Provenance: each value below was estimated by a machine-learned model emulating the named method, and none was calculated or measured. Some random noise has been added.

We report the surrogate r2SCAN relaxed work of separation (impurity left on the energetically preferred surface) for Pb(001) on Sn-ended Zr2SnC(0001) (211 MAX structure) with H at an areal density of 7.3 nm^-2 where the two meet (remark: not checked against measurements) as 0.2 J/m².
The surrogate r2SCAN+rVV10 prediction for the relaxed adhesion energy (work per area to split the interface, minimized over which surface keeps the impurity) of Pd(111) on C-ended WC(0001) (tungsten carbide structure) with 1.3e15 C atoms per square centimetre where the two meet (remark: this method has passed no lab check, and failed one on pairs that react) is about 3.16 J/m2.
The surrogate r2SCAN functional places the relaxed film-substrate work of separation for an overlayer of Au(111) on Nb-ended NbB2(0001) (aluminium diboride structure) with 0.92 ML of Mg at the buried interface (remark: not checked against measurements) at 2.6 J/m2.
With the surrogate r2SCAN functional, the relaxed work of separation (impurity left on the energetically preferred surface) for an overlayer of Na(110) on TaN-ended TaN(0001) (ε-TaN structure) with a sheet density of 1.1e15 Cl atoms per cm² at the buried interface (remark: not checked against measurements) works out to 1.3 J/m².
Applied to Tl(0001) on aluminium diboride-type MgB2(10-11) with 8.7e14 atoms/cm² of Mg where the two meet (remark: not checked against measurements), surrogate r2SCAN gives the relaxed work of separation (impurity left on the energetically preferred surface) as 0.9 J/m2.
The surrogate r2SCAN+rVV10 prediction for the separation energy per unit area (after relaxation, impurity kept on the side that minimizes the energy) of Cu(001) on W5Si3-type W5Si3(101) with 1.2e15 C atoms per square centimetre trapped beneath the film (remark: this method has passed no lab check, and failed one on pairs that react) is 2.8 J/m².
The surrogate r2SCAN+rVV10 functional places the work of separation after relaxation for Zn(0001) deposited over 12.1 S atoms per square nanometre on NbB(111) (CrB structure) (remark: this method has passed no lab check, and failed one on pairs that react) at 1.0 J/m2.
The predicted relaxed separation work for corundum-type Al2O3(11-20) coated with Cu(111), with 2.8e14 S atoms per square centimetre at the boundary (remark: not checked against measurements), using surrogate r2SCAN, is about 0.31 J/m2.
